ML estimates (not calculations):

crystal & functional & remark & result \\
\hline
NaSbO$_{3}$/K$_{0.5}$Ag$_{0.5}$SbO$_{3}$ heterojunction on a (001) K$_{0.5}$Ag$_{0.5}$Ta$_{0.75}$Sb$_{0.25}$O$_{3}$ substrate & an ML model of a dielectric-dependent hybrid + spin-orbit coupling & this method failed a lab check & barrier height for electrons going from NaSbO$_{3}$ to K$_{0.5}$Ag$_{0.5}$SbO$_{3}$ -0.84 eV \\
β-AlIn$_{0.25}$Ga$_{0.75}$O$_{3}$/β-Ga$_{2}$O$_{3}$ heterojunction on a (001) β-Al$_{0.25}$Ga$_{1.75}$O$_{3}$ substrate & an ML model of a dielectric-dependent hybrid + spin-orbit coupling & this method failed a lab check & barrier height for electrons going from β-AlIn$_{0.25}$Ga$_{0.75}$O$_{3}$ to β-Ga$_{2}$O$_{3}$ -0.52 eV \\
BaZr$_{0.75}$Ti$_{0.25}$O$_{3}$/Sr$_{0.5}$Ca$_{0.5}$Hf$_{0.75}$Sn$_{0.25}$O$_{3}$ heterojunction on a (001) BaSnO$_{3}$ substrate & an ML model of a dielectric-dependent hybrid + spin-orbit coupling & this method failed a lab check & barrier height for electrons going from BaZr$_{0.75}$Ti$_{0.25}$O$_{3}$ to Sr$_{0.5}$Ca$_{0.5}$Hf$_{0.75}$Sn$_{0.25}$O$_{3}$ 1.84 eV \\
KTa0.25Sb0.75O3/Sr0.5Pb0.5Hf0.75Ti0.25O3 on BaSn0.25Ti0.75O3(001) & an ML model of a dielectric-dependent hybrid + spin-orbit coupling & this method failed a lab check & barrier height for electrons going from KTa$_{0.25}$Sb$_{0.75}$O$_{3}$ to Sr$_{0.5}$Pb$_{0.5}$Hf$_{0.75}$Ti$_{0.25}$O$_{3}$ 2.28 eV \\